| Compound | Space group | Case | Theory | Remark | Result |
|---|---|---|---|---|---|
| ordered Cd0.75Zn0.25Se | P-43m | silver at the cadmium position (Ag_Cd), growth conditions most conducive to defect formation | ML-r2SCAN+rVV10 with HSE06 band edges | further charges may be stable | defect formation enthalpy with the Fermi energy at midgap 0.5 eV |
| nickel pyrovanadate(31-1) | C2/m | from the bulk band edges | ML-r2SCAN+U | - | ionization energy 7.8 eV |
| Fm-3m YP(100) on Fm-3m MgO(100) | - | - | ML-r2SCAN+rVV10 with HSE06 band edges | this method failed a lab check | φ_Bn 3.5 eV |
| K4Cu3Br10 | I4/mmm | - | ML-r2SCAN+U+rVV10 | - | plasma frequency ω_p 2.1 eV |
| PdGa on top of AlN(10-10) | - | - | ML-r2SCAN meta-GGA | - | γ_int 2.1 J/m2 |
| DyMg4Cu3Pd4 | I4/mmm | - | ML-r2SCAN meta-GGA | - | shear modulus G 35 GPa |
| Lu17Cu6VO36 | P1 | - | ML-r2SCAN meta-GGA | - | bulk modulus K 161 GPa |
| PbHfxTi1−xO3 (x = 0.5)/LaInO3 heterojunction on SrHf0.5Sn0.5O3(001) | - | - | an ML model of a dielectric-dependent hybrid + SOC | this method failed a lab check | electron barrier from PbHf0.5Ti0.5O3 into LaInO3 0.9 eV |